These calculated values have been blurred a little, so none is exact

wurtzite GaN, Fe_Ga-F_i pair by approximate HSE06 (remark: Fe_Ga–F_i can rearrange into a lower defect; F_i can rearrange into a lower defect) => binding energy in the neutral charge state 0.52 eV